Machine-learning estimates, not calculations

Q: What does ML-estimated r²SCAN+rVV10 give for PrMg(110) [Pm3̄m] on a Na(110) [Im3̄m] substrate?
A: The W_sep is 0.77 J m-2.

Task: estimate the ML-estimated r²SCAN+rVV10 result for HoTl(111) [Pm3̄m] on a CoPt(101) [P4/mmm] substrate.
Answer: W_sep 3.3 J m-2